1. Al0.375Ga0.625P0.6875Sb0.3125/Si0.46875Ge0.40625Sn0.125 heterostructure, pseudomorphic on Ge(110): ML-HSE06 + SOC (remark: this method failed a lab check) valence band step from Si0.46875Ge0.40625Sn0.125 to Al0.375Ga0.625P0.6875Sb0.3125 -0.42 eV
2. Gd8Al7MoO24 (space group P-1): ML-HSE06 optical dielectric constant 4.08
3. interface between Pt (001) and CoSi (110): ML-r²SCAN+rVV10 (remark: this method failed a lab check) work of separation (WoS) 4.27 J/m2
4. La6Mo5Mn (space group Immm), (123) surface plane: ML-r2SCAN specific surface energy 0.83 J/m2
5. low-temperature argyrodite Li6PS5I: ML-r2SCAN bulk modulus B 27.7 GPa
6. interface between Pt3Sn (111) and YF3 (111): ML-r²SCAN+rVV10 with HSE06 band edges Schottky barrier to the conduction band 4.79 eV
7. YIn5As6 (space group Cm), interstitial As: ML-r²SCAN with HSE06 band edges (remark: further charges may be stable) transition level ε(0/-) measured from the VBM 0.65 eV
8. Li4Ge3 (space group C2/m): ML-r2SCAN ΔHf -0.29 eV/atom
9. LaAuGa2 (space group Cmcm): ML-HSE06 predicted bandgap energy 0.00 eV
10. non-crystalline 45.1SiO2-39.3SrO-15.6B2O3 (mol%): ML-r²SCAN+rVV10 (remark: a learned potential made the glass) Young's modulus 54 GPa
11. CaPtS2 (space group Pmna): ML-r2SCAN shear modulus 22.0 GPa
12. ML ZrSe2/Cu (110): ML-r²SCAN+rVV10 energy per unit area to separate the interface into unrelaxed slabs 1.13 J/m2
13. CaAl2S4 (space group Fddd): ML-HSE06+D3 (remark: without LO-TO splitting) highest phonon wavenumber at q = 0 (without LO–TO splitting) 538 1/cm
14. ScIn3/Si (001) contact: ML-r²SCAN with HSE06 band edges (remark: this method failed a lab check) Schottky barrier to the conduction band 0.11 eV
15. CaLa2PdO6 (space group R3), La antisite on the Ca site (La(Ca)): ML-HSE06 (remark: further charges may be stable) transition level ε(+/0) measured from the VBM 2.46 eV
16. AlSiSbO6 (space group Pc): ML-r²SCAN+U (remark: without LO-TO splitting) highest phonon wavenumber at q = 0 (without LO–TO splitting) 881 1/cm
17. NaTlBr4 (space group P212121): ML-r²SCAN+rVV10 (remark: without LO-TO splitting) highest phonon wavenumber at q = 0 (without LO–TO splitting) 216 1/cm
18. Sc4NiGe8 (space group Pmm2): ML-r2SCAN predicted bandgap energy 0.00 eV
19. CdSe/CdS0.0625Se0.9375 on GaSb(001): ML-HSE06 + SOC (remark: this method failed a lab check) conduction band step from CdSe to CdS0.0625Se0.9375 0.01 eV
20. La3ScC3 (space group Cc): ML-r2SCAN ΔHf -0.25 eV/atom
21. interface between CoAl (110) and YOF (0001): ML-r²SCAN+rVV10 with HSE06 band edges Schottky barrier to the conduction band 2.96 eV
22. Ccce AuSn4(010) on P21/c LaTaO4(100): ML-r²SCAN+rVV10 with HSE06 band edges (remark: this method failed a lab check) Schottky barrier to the conduction band 1.07 eV
23. ordered Mg0.25Hg0.25Cd0.5Se (space group I-42m), Sr dopant on a Hg site (Sr(Hg)): ML-r²SCAN+rVV10 with HSE06 band edges (remark: further charges may be stable) transition level ε(+/0) measured from the VBM 0.01 eV
24. MgTiTeO6 (space group P-31c): ML-r²SCAN+U me* 1.16 mₑ